Estimated by a model fitted to DFT

According to ML-r2SCAN+rVV10, the NbP(101) [I41md]/PbTe(111) [Fm-3m] interface (remark: this method failed a lab check: work of separation) has an ideal work of separation of 1.3 J/m².
At the ML-r2SCAN+rVV10 level, Cmc21 Mg2PN3(100) on R3m MoS2(0001) shows an ideal work of separation of 0.5 J/m².
According to ML-r2SCAN+rVV10, the BaPd(010) [Cmcm]/Pt(111) [Fm-3m] interface has an ideal work of separation of 2.4 J/m².
At the ML-r2SCAN+rVV10 level, Hf(0001)/rock salt-structured BaO(110) (remark: this method failed a lab check: a work of adhesion's change between two substrates) shows an ideal work of separation of 2.1 J/m².